Ni(001) coating on VC(001) (rock salt structure); ML-r2SCAN+rVV10 (remark: this method failed a lab check); interface separation energy 3.61 J/m²
CoAl(110) coating on Pd-terminated PdCoO2(0001) (delafossite structure); ML-r2SCAN+rVV10 (remark: this method failed a lab check); interface separation energy 4.88 J/m²
W(110) on WSi2(001) (molybdenum disilicide structure); ML-r2SCAN+rVV10 (remark: this method failed a lab check); interface separation energy 4.87 J/m²
Tl(0001) coating on W2C(111) (ζ-Fe2N structure); ML-r2SCAN+rVV10 (remark: this method failed a lab check); interface separation energy 1.88 J/m²
V(110) coating on Ta-terminated Ta2AlC(0001) (211 MAX structure); ML-r2SCAN+rVV10 (remark: this method failed a lab check); interface separation energy 5.29 J/m²
CuZn(110) coating on LaOBr(001) (matlockite structure); ML-r2SCAN+rVV10 (remark: this method failed a lab check); interface separation energy 0.27 J/m²
Ir(001) coating on RuSi(110) (caesium chloride structure); ML-r2SCAN+rVV10 (remark: this method failed a lab check); interface separation energy 5.09 J/m²
Ni(111) coating on WB(110) (α-MoB structure); ML-r2SCAN+rVV10 (remark: this method failed a lab check); interface separation energy 4.30 J/m²
CuZn(110) on Mo-ended MoB2(0001) (rhombohedral MoB2 structure); ML-r2SCAN+rVV10 (remark: this method failed a lab check); interface separation energy 3.98 J/m²
CuPd(110) coating on TiC(110) (rock salt structure); ML-r2SCAN+rVV10 (remark: this method failed a lab check); interface separation energy 3.94 J/m²
Cr(110) coating on BeO(11−20) (wurtzite structure); ML-r2SCAN+rVV10 (remark: this method failed a lab check); interface separation energy 1.11 J/m²
Nb(110) coating on GeO2(110) (rutile structure); ML-r2SCAN+rVV10 (remark: this method failed a lab check); interface separation energy 2.71 J/m²
La(111) coating on LiYF4(101) (scheelite structure); ML-r2SCAN+rVV10 (remark: this method failed a lab check); interface separation energy 0.72 J/m²
Al3Sc(111) coating on BaO-terminated BaZrO3(001) (cubic perovskite structure); ML-r2SCAN+rVV10 (remark: this method failed a lab check); interface separation energy 0.85 J/m²
TiAl(101) on Mg-ended MgB2(0001) (aluminium diboride structure); ML-r2SCAN+rVV10 (remark: this method failed a lab check); interface separation energy 2.57 J/m²
Au(111) coating on GeO2(101) (rutile structure); ML-r2SCAN+rVV10 (remark: this method failed a lab check); interface separation energy 0.77 J/m²
Sn(100) coating on WO3(−101) (monoclinic tungsten trioxide structure); ML-r2SCAN+rVV10 (remark: this method failed a lab check); interface separation energy 0.49 J/m²
Au(111) coating on TiSi(210) (FeB structure); ML-r2SCAN+rVV10 (remark: this method failed a lab check); interface separation energy 2.51 J/m²
TiAl(101) on OsB2(210) (ruthenium diboride structure); ML-r2SCAN+rVV10 (remark: this method failed a lab check); interface separation energy 3.96 J/m²
Au(001) on YVO4(110) (zircon structure); ML-r2SCAN+rVV10 (remark: this method failed a lab check); interface separation energy 0.54 J/m²
Al(111) coating on IrSi(011) (MnP structure); ML-r2SCAN+rVV10 (remark: this method failed a lab check); interface separation energy 2.61 J/m²
NiAl(110) coating on Sn-terminated SrSnO3(010) (orthorhombic perovskite structure); ML-r2SCAN+rVV10 (remark: this method failed a lab check); interface separation energy 2.00 J/m²
TiAl(101) on CaTiO3(001) (orthorhombic perovskite structure); ML-r2SCAN+rVV10 (remark: this method failed a lab check); interface separation energy 1.91 J/m²
Ag(111) on SnO2(101) (rutile structure); ML-r2SCAN+rVV10 (remark: this method failed a lab check); interface separation energy 1.28 J/m²